Estimated by a model fitted to DFT

{"formula": "tetragonal niobium arsenide (101) grown on face-centered cubic thorium(111)", "xc": "ML-r²SCAN+rVV10", "work of separation [J/m^2]": 3.13}